- MnGe2F6 (space group P21/c): ML-r2SCAN+U (remark: without LO-TO splitting) highest zone-center phonon frequency 552 cm-1
- Ti$_{0.9}$Nd$_{0.1}$O$_{1.95}$/InSb: ML-r2SCAN with hybrid band edges (remark: a learned potential made the glass; this method failed a lab check; 4f levels left out) electron barrier 1.8 eV
- Ti$_{2}$La$_{2}$C$_{3}$ (space group No. 63), (101) surface: ML-r2SCAN surface energy 1.2 J/m2
- Pbcn FeAl3Si2(001) on P63/mmc Pr(0001): ML-r2SCAN+rVV10 (remark: this method failed a lab check) work of separation 2.9 J/m²
- Na$_{2}$AuIn$_{2}$ (space group No. 166), (01$\bar{1}$5) surface: ML-r2SCAN work function 3.1 eV
- Ta2RuB2 (space group Immm): ML-r2SCAN mean linear thermal expansion at 300 K 6 ppm/K
- Ni(111) on NiSi2(110) (fluorite structure): ML-r2SCAN+rVV10 (remark: this method failed a lab check) work of separation 4.0 J/m²
- TmIr$_{2}$GeSi (space group No. 10): ML-r2SCAN bulk modulus 185 GPa